A fitted model's guesses for known or invented materials (not first-principles results).

DyNi(SO₄)(OH)₃ (space group Pnma) by ML-HSE -> clamped-ion dielectric permittivity ε(∞) 2.91
LaRh2 (space group P63mc) by ML-PBEsol with spin–orbit coupling -> ρ(300 K) 65 uOhm cm
Fr2TlYCl6 (space group Fm-3m), neutral Cl vacancy, Cl-rich by ML-r²SCAN+rVV10 -> formation enthalpy 4.51 eV
amorphous Te-Ga-As (15 at.% Ga and 13 at.% As, balance Te) by ML-r²SCAN+D3 (remark: a learned potential made the glass) -> E_form -0.03 eV per atom
Ta3Nb4Mn (space group P4/mmm) by ML-r²SCAN -> plasma energy ħω_p 6.37 eV
Hf₂Sn₃Ge₅O₁₅ (space group R3m) by ML-r²SCANh -> clamped-ion dielectric permittivity ε(∞) 4.17
RbAuGe₂Cl₆ (space group Amm2) by ML-r²SCAN -> bulk modulus K 8.5 GPa
TlAlS2 (space group C2/m), S on Al's site by ML-HSE (remark: further charges may be stable) -> (0/+1) defect level above the top of the valence band 0.55 eV